Machine-learning estimates, not calculations

According to ML-estimated HSE06, a complex of phosphorus replacing a carbon atom and ruthenium in place of one carbon atom in 4H-SiC (remark: shallow levels aren't counted) has a distance of the +5/+4 level below the conduction band of 3.05 eV.